{"formula": "cubic TaC(100) contact to hexagonal TlInS2(0001)", "xc": "ML-r2SCAN+rVV10 with HSE06 band edges", "remark": "this method failed a lab check", "electron barrier [eV]": -0.1}
{"formula": "P-6m2 WC(10-10) on F-43m ZnSe(110)", "xc": "ML-r2SCAN+rVV10 with HSE06 band edges", "remark": "this method failed a lab check", "electron barrier [eV]": 0.6}
{"formula": "Im-3m W(110) on P21/m TiS3(001)", "xc": "ML-r2SCAN+rVV10 with HSE06 band edges", "remark": "this method failed a lab check", "electron barrier [eV]": 0.1}
{"formula": "P-6m2 MoP(10-11) on R-3m Sb2Te2Se(0001)", "xc": "ML-r2SCAN+rVV10 with HSE06 band edges", "remark": "this method failed a lab check", "electron barrier [eV]": -0.2}
{"formula": "tetragonal TaO2(100) contact to cubic SnF3(100)", "xc": "ML-r2SCAN+rVV10 with HSE06 band edges", "remark": "this method failed a lab check", "electron barrier [eV]": 0.7}
{"formula": "3C-Ag(111) contact to tetragonal NiSi3P4(100)", "xc": "ML-r2SCAN+rVV10 with HSE06 band edges", "remark": "this method failed a lab check", "electron barrier [eV]": 0.6}
{"formula": "cubic Co2MnSi(110) contact to cubic RbF(100), coincidence cell 2", "xc": "ML-r2SCAN+rVV10 with HSE06 band edges", "remark": "this method failed a lab check", "electron barrier [eV]": 3.3}
{"formula": "body-centered cubic Ta(111) contact to olivine-type BeAl2O4(010)", "xc": "ML-r2SCAN+rVV10 with HSE06 band edges", "remark": "this method failed a lab check", "electron barrier [eV]": 3.1}
{"formula": "trigonal Ta2C(0001) contact to trigonal CaMg2Bi2(10-11)", "xc": "ML-r2SCAN+rVV10 with HSE06 band edges", "remark": "this method failed a lab check", "electron barrier [eV]": 0.2}
{"formula": "tetragonal Y2BiO2(001) contact to orthorhombic perovskite BaTiO3(100)", "xc": "ML-r2SCAN+rVV10 with HSE06 band edges", "remark": "this method failed a lab check", "electron barrier [eV]": 0.1}
{"formula": "P63/mmc Ti(0001) on P-3m1 TiS2(0001)", "xc": "ML-r2SCAN+rVV10 with HSE06 band edges", "remark": "this method failed a lab check", "electron barrier [eV]": 0.2}
{"formula": "P42/mnm IrO2(100) on P63/mmc InSe(0001)", "xc": "ML-r2SCAN+rVV10 with HSE06 band edges", "remark": "this method failed a lab check", "electron barrier [eV]": 0.7}